Estimates for ideal, clean interfaces

crystal	functional	remark	result
hexagonal Ti2InN(10-10)/orthorhombic BaAg2(011) stack	estimated r2SCAN+rVV10	-	work of separation per unit area 0.9 J m-2
L12 PaIr3(100)/orthorhombic CaNb2O4(100) stack	estimated r2SCAN+rVV10	this method failed a lab check: work of separation	work of separation per unit area 2.42 J m-2
cubic YZn(100)/cubic Ca3BiN(110) stack	estimated r2SCAN+rVV10	this method failed a lab check: work of separation	work of separation per unit area 1.34 J m-2
C2/c Cu6Sn5(110) on Cmcm VB(010)	estimated r2SCAN+rVV10	-	work of separation per unit area 3.59 J m-2
orthorhombic Cu2GeTe3(010)/trirutile ZnSb2O6(101) stack	estimated r2SCAN+rVV10	this method failed a lab check: work of separation	work of separation per unit area 0.59 J m-2
face-centered cubic Pt(111)/cubic V3Si(100) stack	estimated r2SCAN+rVV10	-	work of separation per unit area 5.36 J m-2
Chevrel-phase Mo3Te4(10-11)/orthorhombic Sr2Ge(100) stack	estimated r2SCAN+rVV10	this method failed a lab check: work of separation	work of separation per unit area 1.29 J m-2
R32 Ni3S2(21-31) on Pm-3m Na3OCl(110)	estimated r2SCAN+rVV10	this method failed a lab check: work of separation	work of separation per unit area 0.54 J m-2
Li2SiO3(100)/Pt(001) interface	estimated r2SCAN+rVV10	this method failed a lab check: a work of adhesion's change between two substrates	interface separation energy 0.63 J m-2
orthorhombic RuB2(001)/cubic Rb2O(110) stack	estimated r2SCAN+rVV10	this method failed a lab check: work of separation	work of separation per unit area 1.73 J m-2
cubic Cu3Au(111)/cubic TiW(111) [bcc (111)] stack	estimated r2SCAN+rVV10	-	work of separation per unit area 3.42 J m-2
hexagonal NbB2(11-20)/MAX-phase V2GaC(0001) stack	estimated r2SCAN+rVV10	-	work of separation per unit area 4.91 J m-2
Cu3Au-type HfIr3(100)/tetragonal Ti5Te4(100) stack	estimated r2SCAN+rVV10	-	work of separation per unit area 2.76 J m-2
hexagonal La(0001)/hexagonal Ru(0001) stack	estimated r2SCAN+rVV10	-	work of separation per unit area 3.67 J m-2
TiAl-ended Ti3AlC(001)/Nb(110) interface	estimated r2SCAN+rVV10	this method has passed no lab check, and failed one on pairs that react	interface separation energy 3.41 J m-2
hexagonal Ti(10-10)/cubic HoTe(100) stack	estimated r2SCAN+rVV10	-	work of separation per unit area 2.19 J m-2
R-3m Bi4Se3(0001) on Fd-3m Si(111)	estimated r2SCAN+rVV10	this method failed a lab check: work of separation	work of separation per unit area 1.58 J m-2
B1 ThSe(100)/rhombohedral Ni3Se2(10-11) stack	estimated r2SCAN+rVV10	-	work of separation per unit area 2 J m-2
hexagonal BaAgSb(10-10)/orthorhombic YCuS2(100) stack	estimated r2SCAN+rVV10	-	work of separation per unit area 0.54 J m-2
orthorhombic ScGe2(010)/kesterite-type Cu2ZnSnS4(001) stack	estimated r2SCAN+rVV10	this method failed a lab check: work of separation	work of separation per unit area 2.21 J m-2
Pnma PtSi(101) on R-3m KErTe2(10-14)	estimated r2SCAN+rVV10	this method failed a lab check: work of separation	work of separation per unit area 1.03 J m-2
Fd-3m Ag2MoO4(110) on P42/mnm MgF2(110)	estimated r2SCAN+rVV10	-	work of separation per unit area 0.62 J m-2
Fm-3m LaTe(100) on Pmc21 AlGaN2(010) [wurtzite (10-10)]	estimated r2SCAN+rVV10	this method failed a lab check: work of separation	work of separation per unit area 1.44 J m-2
Fm-3m PtSn2(110) on P4/nmm SnO(001)	estimated r2SCAN+rVV10	this method failed a lab check: work of separation	work of separation per unit area 0.45 J m-2